Approximate values from a learned model for materials that may not exist

[ML-DFT (r2SCAN)] orthorhombic In5 La4 S13 in No. 55: rms electron group velocity at EF = 3.37 ×10⁵ m/s
[ML-hybrid DFT (HSE06)] monoclinic As2 Ca1 O8 Sn1 in No. 12: birefringence = 0.056
[ML-PBE0] triclinic As1 Ca2 O10 Sc1 Si2 in No. 2: net magnetic moment μ = 0.000 μB per atom
[ML-DFT (r2SCAN)] tetragonal Ag1 Cd1 Cu1 S4 Si1 in No. 82: first-moment Debye temperature = 411 K
[ML-r2SCAN+rVV10] Ag2TeSeS2 in Cmc21: energy separation between the two highest valence bands = 0.005 eV
[ML-DFT (r2SCAN)] tetragonal Ba1 Ni5 Pr1 Pt2 Si4 in No. 119: lightness in the CIE L*a*b* color space = 75.2
[ML-r2SCAN+U] BaCrP2O7 in P21/c: Pugh ratio (K/G) = 1.92
[ML-DFT (r2SCAN)] orthorhombic Cu1 In1 Nb1 Zn1 in No. 47: imaginary part of the interband dielectric function at 1.5 eV = 13.2
[ML-r2SCAN+rVV10] rhombohedral Ba1 In1 in No. 166: Drude plasma energy (maximum over directions) = 1.36 eV
[ML-DFT (r2SCAN)] hexagonal As1 Co1 Ta1 in No. 189: N(EF) = 0.565 per eV per atom
[ML-r2SCAN+rVV10] tetragonal Ag1 Ga1 Hg2 Te4 in No. 121: formation energy E_f calculated with spin–orbit coupling (SOC) = -0.23 eV/atom
[ML-DFT (r2SCAN)] orthorhombic Ba1 Cu1 In2 Sn1 in No. 44: αs (opaque sample) = 40.8 %